Compound	Symmetry	Case	Theory	Surface energy [J/m2]
Nb8Sn16Bi7Sb	P4/mmm	(001) surface	ML-r²SCAN+rVV10	0.54
(0001) La4Ag3O12 surface	#166	-	ML-r²SCAN+rVV10	0.77
(1 1 1) InSc2KS4 surface	#10	-	ML-r²SCAN+rVV10	0.46
(1 0 1) Sn3ZnBa3O10 surface	#111	-	ML-r2SCAN meta-GGA	1.11
(1 0 1) Sc4GeO surface	#74	-	ML-r2SCAN meta-GGA	1.19
SiI3 (hexaiododisilane)	#62	(1 0 1)-oriented surface	ML-r²SCAN+rVV10	0.12
(1 0 -1) CeP5 surface	#11	-	ML-r2SCAN meta-GGA	0.65
Pt5Ru2Sb	I4/mcm	(105) surface	ML-r2SCAN meta-GGA	1.46